Approximate values from a learned model for known or invented materials:

an ML model of a learned potential predicts that amorphous Si–As–Se (20 at.% Si, 13 at.% As and 67 at.% Se) has a density (d) of 3.46 g/cc.
ML-DFT-r2SCAN gives Ca16TiCu2Pd3O22 in C2/m a valence-band hole effective mass of 7.3 m₀.